Machine-learning estimates, not calculations

Formula, Method, Remark, Result
platinum monogermanide (011) (Pnma)/dicobalt silicide (100) (Pnma) stack, surrogate r2SCAN+rVV10, -, ideal work of separation (W_sep) 3.28 J/m2
strontium(0001) (P6₃/mmc)/ScRh₃(111) (Pm-3m) stack, surrogate r2SCAN+rVV10, -, ideal work of separation (W_sep) 2.34 J/m2
molybdenum phosphide (10-11) (P-6m2)/SrCaSi(101) (Pnma) stack, surrogate r2SCAN+rVV10, this method failed a lab check: work of separation, ideal work of separation (W_sep) 2.01 J/m2
Ti₆Ge₅(010) (Ibam)/NdCd(110) (Pm-3m) stack, surrogate r2SCAN+rVV10, -, ideal work of separation (W_sep) 2.31 J/m2
P-6m2 ZrTe(10-10) on P4/nmm LaOF(100), surrogate r2SCAN+rVV10, this method failed a lab check: work of separation, ideal work of separation (W_sep) 0.45 J/m2
ditantalum silicide (101) (I4/mcm)/titanium diboride (10-12) (P6/mmm) stack, surrogate r2SCAN+rVV10, -, ideal work of separation (W_sep) 4.25 J/m2
Pm-3m NdCd(111) on Fm-3m ZrO2(111), surrogate r2SCAN+rVV10, this method failed a lab check: work of separation, ideal work of separation (W_sep) 1.3 J/m2
Mo₃Ge(100) (Pm-3n)/tungsten monoboride (001) (I4₁/amd) stack, surrogate r2SCAN+rVV10, -, ideal work of separation (W_sep) 4.04 J/m2
Au(001) on SiC(10−10) (4H structure), surrogate r2SCAN+rVV10, this method failed its lab check, separation work 2.62 J/m2
vanadium dihydride (111) (Fm-3m)/technetium(10-11) (P6₃/mmc) stack, surrogate r2SCAN+rVV10, -, ideal work of separation (W_sep) 4.34 J/m2
tantalum disilicide (0001) (P6₄22)/palladium ditelluride (0001) (P-3m1) stack, surrogate r2SCAN+rVV10, -, ideal work of separation (W_sep) 1.49 J/m2
LiTl(100) (Pm-3m)/LuMg(110) (Pm-3m) stack, surrogate r2SCAN+rVV10, -, ideal work of separation (W_sep) 1.82 J/m2
CoPt(001) (P4/mmm)/calcium(100) (Fm-3m) stack, surrogate r2SCAN+rVV10, -, ideal work of separation (W_sep) 3.21 J/m2
calcium(111)/Zr-ended aluminium diboride-structured zirconium diboride (0001), surrogate r2SCAN+rVV10, "this method has passed no lab check, and failed one on pairs that react", separation work 2.17 J/m2
strontium(111)/aluminium diboride-structured yttrium diboride (10−11), surrogate r2SCAN+rVV10, "this method has passed no lab check, and failed one on pairs that react", separation work 1.37 J/m2
palladium diantimonide (111) (Pa-3)/hafnium disulfide (0001) (P-3m1) stack, surrogate r2SCAN+rVV10, this method failed a lab check: work of separation, ideal work of separation (W_sep) 0.82 J/m2
Ir₃Si(001) (I4/mcm)/Pd₃B(001) (Pnma) stack, surrogate r2SCAN+rVV10, -, ideal work of separation (W_sep) 3.94 J/m2
scandium monoselenide (100) (Fm-3m)/CuAl(001) (C2/m) stack, surrogate r2SCAN+rVV10, -, ideal work of separation (W_sep) 1.63 J/m2
F-43m VFeSb(110) on P42/mnm RuIn3(101), surrogate r2SCAN+rVV10, -, ideal work of separation (W_sep) 2.52 J/m2
technetium(0001) (P6₃/mmc)/Ge₂As₂Te₅(0001) (P-3m1) stack, surrogate r2SCAN+rVV10, this method failed a lab check: work of separation, ideal work of separation (W_sep) 1.86 J/m2
P6/mmm ThIr5(0001) on R-3m PtCoO2(01-12), surrogate r2SCAN+rVV10, -, ideal work of separation (W_sep) 3.23 J/m2
P6422 TaSi2(0001) on P21/c As2Se3(010), surrogate r2SCAN+rVV10, this method failed a lab check: work of separation, ideal work of separation (W_sep) 0.96 J/m2
cesium hydride (100) (Fm-3m)/tin dioxide (100) (P4₂/mnm) stack, surrogate r2SCAN+rVV10, -, ideal work of separation (W_sep) 0.63 J/m2
Pbcn Mo2C(101) on Pnma Pt2Ge3(100), surrogate r2SCAN+rVV10, -, ideal work of separation (W_sep) 3.92 J/m2